Output of a DFT surrogate for materials that may not exist (not first-principles results):

ML-r2SCAN run on O8SnTi3 (space group I41/amd, No. 141) finished: κ_L (avg., isotopically pure, 300 K, r2SCAN-BTE) = 4.8 W/mK
ML-r²SCAN+U run on CrO10Si4 (space group P-1, No. 2), evaluated at temperature T = 300 K finished: phonon thermal conductivity of the isotopically pure crystal = 5.0 W/mK
ML-r2SCAN run on Ba2N12Pt3Sr4 (space group R-3, No. 148), evaluated at temperature T = 300 K finished: phonon thermal conductivity of the isotopically pure crystal = 1.33 W/mK
ML-r2SCAN run on Se5SrZn4 (space group R3m, No. 160), evaluated at temperature T = 300 K finished: phonon thermal conductivity of the isotopically pure crystal = 3.5 W/mK